# Properties predicted by machine learning (not calculations)

Task: estimate the ML-r²SCAN result for the CdTe(001)–Zr3In interface.
Answer: interface energy 0.00 J m⁻²

Q: What does ML-r²SCAN give for amorphous Ge13Si11Te66S10 (remark: a learned potential made the glass)?
A: The εs is 19.7.

Q: What does ML-r2SCAN and r2SCAN+rVV10 give for Zr2Ag2Ge6Te4Se7 (R-3m)?
A: The high-frequency dielectric constant is 21.3.

Q: What does ML-r2SCAN+U give for Cu2HfO4 (#88)?
A: The compression modulus is 209 GPa.

Q: What does ML-r2SCAN+rVV10 give for I4/mcm Fe2B(101) on I4/mmm Ca4P2O(001) (remark: this method failed a lab check)?
A: The ideal work of separation is 1.62 J m⁻².

Task: estimate the ML-r²SCAN result for Y2PdSi (#38).
Answer: formation energy from the elements -0.90 eV per atom

Task: estimate the ML-r²SCAN result for β-LiAlSiO4 (#181).
Answer: estimated energy gap 5.58 eV

Q: What does ML-HSE06 give for CeNp3O8 (#65)?
A: The estimated energy gap is 1.76 eV.

Q: What does ML-r²SCAN give for amorphous SiO2/HfO2 with an oxide layer of 75% Ce and 25% Nb (remark: a learned potential made the glass; this method failed a lab check; the HfO2 is largely crystalline)?
A: The ΔVth is -0.467 V.

Q: What does ML-r2SCAN+rVV10 with HSE06 band edges give for P-6m2 MoP(10-11)/F-43m ZnS(110) (remark: this method failed a lab check)?
A: The ΦBn is 1.35 eV.

Task: estimate the ML-r²SCAN result for LaAuNiSn (#47).
Answer: compression modulus 87 GPa

Q: What does ML-r²SCAN give for Fe3CoRh4 (Im-3m)?
A: The plasma frequency ωp is 5.39 eV.

Task: estimate the ML-r²SCAN result for ZrMn2Ga2Fe2Pt (#11).
Answer: plasma frequency ωp 2.66 eV

Task: estimate the ML-r²SCAN result for non-crystalline Ti0.34Hf0.26Zr0.2Al0.2Ox (remark: a learned potential made the glass).
Answer: εs 20.5

Q: What does ML-HSE06 give for Ti13Se8 (#12)?
A: The estimated energy gap is 0.00 eV.

Task: estimate the ML-r²SCAN result for Y2Ru3Ga (#194).
Answer: estimated energy gap 0.00 eV

Q: What does ML-r2SCAN+U give for Hf2UCr2Sn2O14 (#1) (remark: without LO-TO splitting)?
A: The ω_max(Γ) is 774 cm⁻¹.

Q: What does ML-r²SCAN give for Ca2Sc5Ga4 (Fmmm)?
A: The plasma frequency ωp is 1.87 eV.

Q: What does ML-r2SCAN+rVV10 give for P63/mmc Ti(0001) on P2/c InTaO4(010) (remark: this method failed a lab check)?
A: The ideal work of separation is 3.77 J m⁻².

Q: What does ML-HSEsol give for VFePtSe4 (Pbam)?
A: The total (electronic + ionic) dielectric constant is 16.6.

Q: What does ML-HSE06 with spin–orbit coupling give for Si0.59375Ge0.40625/Al0.3125Ga0.6875As on Si(001) (remark: this method failed a lab check)?
A: The Ec(second layer) - Ec(first layer) is 0.29 eV.

Task: estimate the ML-r2SCAN+rVV10 result for non-crystalline Sb0.73Cu0.27 (mass density 2.742 g cm⁻³) (remark: a learned potential made the glass).
Answer: formation energy 0.29 eV per atom

Q: What does ML-r2SCAN with hybrid band edges give for a-Si0.6Ge0.4O1.71N0.19/GaN (remark: a learned potential made the glass; this method failed a lab check)?
A: The conduction band offset (barrier for electrons) is 2.32 eV.

Q: What does ML-r²SCAN give for the dilute limit of Ru doping in Ir (#225)?
A: The solution enthalpy referenced to the pure solute element is -0.16 eV.